Estimates for ideal, clean interfaces

Mo-terminated Mo3Si(001)–Pt3Sn(111) interface
functional: estimated r2SCAN+rVV10
remark: this method has passed no lab check, and failed one on pairs that react
ideal work of separation: 3.6 J/m^2